Machine-learning estimates, not calculations

Compound & Theory & Remark & Interfacial work of separation [J/m^2] \\
\hline
NbTe2 (20-1)/cubic GaN (111)A junction & ML-estimated r2SCAN+rVV10 & this method failed a lab check: work of separation & 1.1 \\
NbP (001)/SnS (100) junction & ML-estimated r2SCAN+rVV10 & this method failed a lab check: work of separation & 2.6 \\
TiSi (001)/Hf (10-11) junction & ML-estimated r2SCAN+rVV10 & - & 3.6 \\
BaBiO3 (010)/InGaSb2 (100) [zincblende (110)] junction & ML-estimated r2SCAN+rVV10 & - & 1.4 \\
VB2 (10-11)/GeS (100) junction & ML-estimated r2SCAN+rVV10 & this method failed a lab check: work of separation & 0.8 \\
ZrO2 (111) (baddeleyite type) with a Be (0001) overlayer & ML-estimated r2SCAN+rVV10 & this method failed a lab check: a work of adhesion's change between two substrates & 1.2 \\
Pm-3m MgPd(111) on Fm-3m Ni(100) & ML-estimated r2SCAN+rVV10 & - & 3.2 \\
Au (100)/ThGe (100) junction & ML-estimated r2SCAN+rVV10 & - & 2.4 \\
ZrPtGe (001)/VB2 (10-12) junction & ML-estimated r2SCAN+rVV10 & - & 3.6 \\
NaAlF4 (010)/ZnGeN2 (100) junction & ML-estimated r2SCAN+rVV10 & - & 0.5 \\
BaSnO3 (100)/BaS3 (100) junction & ML-estimated r2SCAN+rVV10 & - & 1.1 \\
BaNbO3 (100)/Re (0001) junction & ML-estimated r2SCAN+rVV10 & - & 2.5 \\
cubic C (100)/CaS (100) junction & ML-estimated r2SCAN+rVV10 & - & 1.2 \\
FePt (001)/CaGa4O7 (110) junction & ML-estimated r2SCAN+rVV10 & this method failed a lab check: work of separation & 2 \\
MnAl (001)/GdScO3 (110) junction & ML-estimated r2SCAN+rVV10 & this method failed a lab check: work of separation & 1.6 \\
ScPt3 (111)/Er (0001) junction & ML-estimated r2SCAN+rVV10 & - & 4.2 \\
SrMoO4 (001)/Si3Ge (110) [diamond structure (100)] junction & ML-estimated r2SCAN+rVV10 & - & 1.5 \\
Cmcm HfGe2(010) on I4/mmm VNi3(112) & ML-estimated r2SCAN+rVV10 & - & 3.8 \\
Fm-3m Ag(100) on C2/m TiO(001) & ML-estimated r2SCAN+rVV10 & - & 1.7 \\
CrB-type TaB (111) with an Os (0001) overlayer & ML-estimated r2SCAN+rVV10 & this method has passed no lab check, and failed one on pairs that react & 5.4 \\
P4/mmm PdHg(101) on P42/mnm Ti2N(110) & ML-estimated r2SCAN+rVV10 & - & 3.3 \\
P-421c Pd4Se(100) on I4/mmm Y2BiO2(001) & ML-estimated r2SCAN+rVV10 & - & 3.4 \\
ThTe (110)/hexagonal GaN (11-20) junction & ML-estimated r2SCAN+rVV10 & this method failed a lab check: work of separation & 1.9 \\
Ba2Nb5O9 (001)/cubic NbN (100) junction & ML-estimated r2SCAN+rVV10 & - & 1.3 \\
TiIr3 (100)/Ta2B (001) junction & ML-estimated r2SCAN+rVV10 & - & 6.2 \\
P-31m Li2ZrF6(10-10) on P63/mmc BN(0001) & ML-estimated r2SCAN+rVV10 & - & 0.2 \\
LaCuO3 (11-20)/Pd4Se (100) junction & ML-estimated r2SCAN+rVV10 & - & 2 \\
NbP (001)/InP (110) junction & ML-estimated r2SCAN+rVV10 & this method failed a lab check: work of separation & 2.8 \\
PdHg (110)/V2AlC (0001) junction & ML-estimated r2SCAN+rVV10 & - & 3.4 \\
Pd (111)/HfSi2 (010) junction & ML-estimated r2SCAN+rVV10 & - & 4.7 \\
Fd-3m LaMg2(111) on P63/mmc MnBi(10-10) & ML-estimated r2SCAN+rVV10 & - & 1.6 \\
WTe2 (001)/TaRu (110) junction & ML-estimated r2SCAN+rVV10 & - & 1.6 \\